Machine-learning estimates, not calculations

At the estimated DFT-HSE06 level, the Cl-Se pair (Cl_Si–Se_Si) in zinc-blende silicon carbide shows a complex binding energy for EF at the CBM (energy released on pairing) of 1.49 eV.
At the ML-DFT-HSE06 level, the W-K pair (W_Zr–K_i) in baddeleyite (zirconium dioxide) shows a complex binding energy for W_Zr^•• + K_i^• → (W_Zr-K_i)^••• (energy released on pairing) of -0.11 eV.
At the surrogate DFT-HSE06 level, the Al-Nb pair (Al_Ge–Nb_Ge) in α-quartz germania shows a complex binding energy for Al_Ge′ + Nb_Ge^• → (Al_Ge-Nb_Ge)^× (energy released on pairing) of 0.94 eV.
According to surrogate DFT-HSE06, Be on Hf's site next to W on Zr's site in HfZrO4 in Pc (an ordered alloy) has a complex binding energy for Be_Hf^× + W_Zr^•• → (Be_Hf-W_Zr)^•• (energy released on pairing) of 0.61 eV.
According to estimated DFT-HSE06, the Cr-K pair (Cr_i–K_i) in cubic scandia (remark: shallow levels aren't counted) has a charge-state transition level (0/−) under the CBM of 0.33 eV.
At the estimated DFT-HSE06 level, the C-K pair (C_O–K_Al) in θ-aluminum oxide in C2/m (remark: shallow levels aren't counted) shows a charge-state transition level (3−/4−) referenced to the VBM of 5.59 eV.
At the surrogate DFT-HSE06 level, the Al-P pair (Al_La–P_La) in hexagonal lanthana in P-3m1 shows a complex binding energy for neutral pair from neutral constituents (energy released on pairing) of 0.5 eV.
At the ML-estimated DFT-HSE06 level, interstitial Mn (Mn_i) diffusion in polar orthorhombic hafnia in Pca21 (charge state +2) shows a migration barrier of 2.89 eV.
According to ML-DFT-HSE06, the Ge-I pair (Ge_Ga–I_O) in monoclinic gallium(III) oxide (remark: shallow levels aren't counted) has a charge-state transition level (2+/0) under the CBM of 0.11 eV.
According to ML-DFT-HSE06, the F-vacancy pair (F_S–Va_W) in 2H-tungsten disulphide in P63/mmc (remark: shallow levels aren't counted) has a charge-state transition level (0/−) referenced to the VBM of 0.3 eV.
According to ML-DFT-HSE06, Be on Mg's site next to P on Mg's site in MgO in Fm-3m (remark: shallow levels aren't counted) has a charge-state transition level (−/2−) referenced to the VBM of 6.01 eV.
At the ML-estimated DFT-HSE06 level, Re on Cd's site next to interstitial Ni in zinc-blende CdTe in F-43m shows a complex binding energy for EF at the CBM (energy released on pairing) of 0.27 eV.